Estimated by a model fitted to DFT

[ML-estimated r2SCAN+rVV10] antimony (0001) deposited on Al-terminated titanium aluminum carbide 312 (0001) (remark: this method has passed no lab check, and failed one on pairs that react): work of separation = 0.87 J/m²
[ML-estimated r2SCAN+rVV10] cubic cesium lead fluoride (100)/cubic magnesium indium sulfide (100) junction: work of separation = 0.51 J/m²
[ML-estimated r2SCAN+rVV10] cubic ruthenium aluminide (111)/monoclinic barium orthotitanate (001) junction (remark: this method failed a lab check: work of separation): work of separation = 1.12 J/m²
[ML-estimated r2SCAN+rVV10] hexagonal tantalum diboride (10-11)/tetragonal TaNi₂ (110) junction: work of separation = 4.36 J/m²
[ML-estimated r2SCAN+rVV10] tetragonal iron palladium (001)/orthorhombic nickel monosilicide (111) junction: work of separation = 4.25 J/m²
[ML-estimated r2SCAN+rVV10] Pm-3m YbIn(110) on Fm-3m PbSe(110) (remark: this method failed a lab check: work of separation): work of separation = 1.23 J/m²
[ML-estimated r2SCAN+rVV10] orthorhombic palladium monosilicide (111)/cubic silicon (111) junction (remark: this method failed a lab check: work of separation): work of separation = 2.52 J/m²
[ML-estimated r2SCAN+rVV10] C2/c LaNbO4(110) on Fm-3m Rb2O(100): work of separation = 1.3 J/m²
[ML-estimated r2SCAN+rVV10] rhombohedral B₁₃C₂ (01-15)/tetragonal TiAlN₂ (001) [rock salt (100)] junction: work of separation = 2.83 J/m²
[ML-estimated r2SCAN+rVV10] tetragonal diiron boride (001)/cubic PdGa (100) junction: work of separation = 3.22 J/m²
[ML-estimated r2SCAN+rVV10] cubic strontium selenide (100)/rhombohedral yttrium oxyfluoride (0001) junction: work of separation = 0.36 J/m²
[ML-estimated r2SCAN+rVV10] tetragonal TiGa₃ (001)/cubic potassium oxide (111) junction (remark: this method failed a lab check: work of separation): work of separation = 0.46 J/m²
[ML-estimated r2SCAN+rVV10] tetragonal tantalum phosphide (101)/orthorhombic titanium monoboride (101) junction: work of separation = 4.31 J/m²
[ML-estimated r2SCAN+rVV10] barium (110) deposited on potassium chloride (110) (remark: this method failed a lab check: a work of adhesion's change between two substrates): work of separation = 0.41 J/m²
[ML-estimated r2SCAN+rVV10] hexagonal yttrium disilicide (11-20)/cubic lithium chloride (100) junction (remark: this method failed a lab check: work of separation): work of separation = 0.39 J/m²
[ML-estimated r2SCAN+rVV10] cubic silver (110)/tetragonal PdHg (111) junction: work of separation = 2.35 J/m²
[ML-estimated r2SCAN+rVV10] hexagonal YCu₅ (10-10)/monoclinic arsenic telluride (001) junction (remark: this method failed a lab check: work of separation): work of separation = 2.2 J/m²
[ML-estimated r2SCAN+rVV10] hexagonal tungsten carbide (11-20)/tetragonal tellurium dioxide (101) junction (remark: this method failed a lab check: work of separation): work of separation = 2.26 J/m²
[ML-estimated r2SCAN+rVV10] Pnma LaCrO3(001) on P-4m2 InGaP2(112) [zincblende (110)]: work of separation = 1.61 J/m²
[ML-estimated r2SCAN+rVV10] P63mc BeO(10-10) on C2/c SrAl4O7(100): work of separation = 0.97 J/m²
[ML-estimated r2SCAN+rVV10] Fm-3m BaS(100) on Pnma BiCuS2(001): work of separation = 0.56 J/m²
[ML-estimated r2SCAN+rVV10] orthorhombic palladium monogermanide (111)/hexagonal Pm (0001) junction: work of separation = 3.16 J/m²
[ML-estimated r2SCAN+rVV10] CuAu (101) deposited on molybdenum disilicide (110) (remark: this method has passed no lab check, and failed one on pairs that react): work of separation = 2.89 J/m²
[ML-estimated r2SCAN+rVV10] monoclinic tantalum triselenide (10-1)/cubic niobium-germanium (111) junction: work of separation = 2.37 J/m²
[ML-estimated r2SCAN+rVV10] cubic PtAl (100)/tetragonal pentatungsten trisilicide (100) junction: work of separation = 3.1 J/m²
[ML-estimated r2SCAN+rVV10] orthorhombic nickel diantimonide (101)/rhombohedral Ga₃PO₇ (11-20) junction (remark: this method failed a lab check: work of separation): work of separation = 1.5 J/m²
[ML-estimated r2SCAN+rVV10] P63/mmc Re(10-11) on I-4 Zr3Te(100): work of separation = 3.73 J/m²
[ML-estimated r2SCAN+rVV10] monoclinic Pt₃Si (11-1)/hexagonal Zr₂InN (0001) junction: work of separation = 5.34 J/m²
[ML-estimated r2SCAN+rVV10] orthorhombic Y₃Ge₅ (010)/cubic BaMoO₃ (100) junction: work of separation = 2.06 J/m²
[ML-estimated r2SCAN+rVV10] Fm-3m NbN(100) on P63/mmc GaSe(0001) (remark: this method failed a lab check: work of separation): work of separation = 0.78 J/m²
[ML-estimated r2SCAN+rVV10] orthorhombic zirconium digermanide (010)/cubic trinickel silicide (100) junction: work of separation = 4.34 J/m²
[ML-estimated r2SCAN+rVV10] tetragonal Sr₂Nb₅O₉ (001)/cubic potassium chloride (100) junction (remark: this method failed a lab check: work of separation): work of separation = 0.48 J/m²